Output of a DFT surrogate for possibly hypothetical materials:

As₂Cs₃Li₂Rb in P3m1 / ML-r2SCAN+rVV10 shifted to the HSE06 gap / long-wavelength index of refraction 2.48
AgCl₄Ga in I-4 / ML-HSE06 hybrid DFT / refractive index n 1.69
Cd₂O₄Si in R-3 / ML-r2SCAN meta-GGA / vibrational free energy at 50 K 71.7 meV per atom
Au₂B₂Co₈GeP in C2/m / ML-r2SCAN meta-GGA / DOS(EF) 0.488 per eV per atom
MnRhAl2 in P4/mmm / ML-r2SCAN meta-GGA / small-sphere absorption in water over the 400–700 nm range 17.7 μm²/μm³
KLiBaMgF6 in P-1 / ML-r2SCAN meta-GGA / net magnetic moment μ 0.000 μ_B/atom
In₂₃Y₆ in Fm-3m / ML-r2SCAN meta-GGA / bulk modulus 57 GPa
MoNi₃O₁₈Sc₂V₃ in P-1 / ML-HSE06 hybrid DFT / estimated band gap in the presence of spin-orbit coupling 1.70 eV